Machine-learning estimates, not calculations

Calculations on Li on Zr's site next to W on Zr's site in Hf0.5Zr0.5O2 in hafnia's polar orthorhombic form, with Hf and Zr in alternate (001) planes with ML-estimated HSE06 yield a complex binding energy, Li_Zr(-3) + W_Zr(+1) → Li_Zr–W_Zr(-2) of 0.73 eV.

With estimated HSE06, we obtain for the Al-on-Hf substitution as a nearest neighbour of Mn occupying one Hf site in baddeleyite-type HfO2 a binding energy of the pair in charge state -4 of -0.22 eV.

With estimated HSE06, we obtain for the nearest-neighbour pair of one Co atom in an interstitial position and C on the Ga sublattice in wurtzite GaN (P63mc) a binding energy (positive if they attract) (between neutral defects) of 1.58 eV.

With estimated DFT-HSE06, we obtain for a substitutional Ti impurity next to vanadium in an interstitial position in diamond cubic elemental silicon (Fd3̄m) an Eb (positive means attraction) for Ti_Si (q = 0) + vanadiumᵢ (q = +2) ⇌ (Ti_Si-vanadiumᵢ) (q = +2) of 0.43 eV.

With ML-predicted HSE06, we obtain for Li on Mg's site next to P on O's site in MgO (Fm-3m) a binding energy with the Fermi level at mid-gap of 0.04 eV.

With ML-predicted HSE06, we obtain for B on Si's site next to interstitial Fe in zircon-type HfSiO4 a binding energy with the Fermi level at mid-gap of 1.14 eV.

With ML-predicted HSE06, we obtain for Sr on Ti's site next to interstitial H in rutile TiO2 a reaction energy gain for Sr_Ti(0) + H_i(+1) → Sr_Ti–H_i(+1) of 0.22 eV.

Calculations on Fe on Ti's site next to Y on Ti's site in tetragonal SrTiO3 with surrogate HSE06 yield a neutral complex dissociation energy of 0.61 eV.

With ML-estimated HSE06, we obtain for the C_N-P_B complex in bulk hexagonal BN a binding energy of the complex formed via C_N(-1) + P_B(+2) → C_N–P_B(+1) of 3.62 eV.

With ML-HSE06, we obtain for the first-neighbour pair formed by the Ti_In substitutional defect and Y at a site normally held by In in bixbyite In2O3 a complex binding energy with E_F at the conduction band's bottom of 0.1 eV.

Calculations on a nearest-neighbor pair of substitutional Cu on the La sublattice and Ag on the La site in hexagonal La2O3 with ML-predicted HSE06 yield a binding energy at E_F = mid-gap of -0.13 eV.

Calculations on a complex of substitutional F on the O sublattice and interstitial Cu in zincite (ZnO) with ML-HSE06 yield a binding energy for F_O(+1) + Cu_i(+1) → F_O–Cu_i(+2) of -0.51 eV.

With ML-estimated HSE06, we obtain for Br on the S site paired with a P atom occupying a S site in bulk 2H-MoS2 a binding energy when E_F lies at the valence band's top of 0.39 eV.

With ML-estimated HSE06, we obtain for a single Lu atom replacing Ge directly beside Hf substituting for Ge in quartz-type GeO2 an energy released by the reaction Hf_Ge(0) + Lu_Ge(0) → Hf_Ge–Lu_Ge(0) of 0.43 eV.

With estimated HSE06, we obtain for the Se-on-O substitution paired with Ti at a site normally held by Al at nearest-neighbour distance in α-Al2O3 a binding energy of the pair in charge state +1 of 0.41 eV.

Calculations on Al at a Ga site next to B at a Ga site in β-Ga2O3 with surrogate HSE06 yield a binding energy (positive if they attract) (Fermi level at the host's own trapped hole's level) of 0.04 eV.

With ML-predicted HSE06, we obtain for the Mg_Sc-Ni_i complex in bixbyite Sc2O3 a binding energy (positive if they attract) (Mg_Sc(-1) + Ni_i(+1) → Mg_Sc–Ni_i(0)) of 0.66 eV.

Calculations on a nearest-neighbor pair of a K interstitial and a missing O atom in α-quartz SiO2 (P3221) with estimated HSE06 yield a neutral complex dissociation energy of 1.57 eV.

With ML-predicted HSE06, we obtain for Ag replacing an Al atom paired with Sc substituting for Al in wurtzite AlN (P63mc) a binding energy of the +1 complex of 0.05 eV.

Calculations on Ca on Ga's site next to Zr on Ga's site in zinc-blende GaAs (F-43m) with estimated HSE06 yield a binding energy with the Fermi level at the conduction band's bottom of 0.3 eV.

Calculations on the Mn_i defect and a single Sc atom replacing W side by side in 2H-WS2 with estimated HSE06 yield a neutral complex dissociation energy of 3.62 eV.

Calculations on N at an As site beside B replacing a Ga atom in In0.5Ga0.5As, with In and Ga in alternate (001) planes (the real alloy is mostly random) with ML-estimated HSE06 yield a binding energy for E_F pinned at mid-gap of -0.5 eV.

Calculations on the first-neighbour pair formed by the F-on-O substitution and a single Ge atom replacing Zn in crystalline InGaZnO4, with Ga and Zn ordered in rows with surrogate HSE06 yield a binding energy, neutral complex from neutral partners of -0.56 eV.

Calculations on Ag on C's site next to Zn on C's site in diamond (C) with estimated HSE06 yield a binding energy (positive if they attract) (between neutral defects) of 6.42 eV.